Neural-network predictions for possibly hypothetical materials (not calculations).

Formula, Method, Remark, Result
HfO2-La2O3-Nb2O5 glass (molar ratio 66.7:20.7:12.7), ML-r2SCAN with HSE06's shift, a learned potential made the glass; this method failed a lab check, estimated Tauc gap 4.62 eV
Te57Si17S14In12 glass, ML-r2SCAN+rVV10, a learned potential made the glass, density 4.65 g/cm³